Compound, Space group, Method, Interband contribution to ε_2 at 3 eV
Ni2GeSn2, Ibam, ML-r2SCAN, 16.3
CrCu, P4/mmm, ML-r2SCAN, 19.4
cubic Mg2PdAg, "Fm-3m, no. 225", ML-r2SCAN, 6.46
tetragonal Y2RhZn3Ge4, "P-4m2, no. 115", ML-r2SCAN, 14.3
tetragonal Sb3O2Cr3, "P4/m, no. 83", ML-r²SCAN+rVV10, 13.3
orthorhombic Sc2RhCuAl4, "Amm2, no. 38", ML-r2SCAN, 12.0
orthorhombic Y9Mg6Sc9O4, "Pmm2, no. 25", ML-r2SCAN, 7.51
Ti2PdZn, P4mm, ML-r2SCAN, 13.7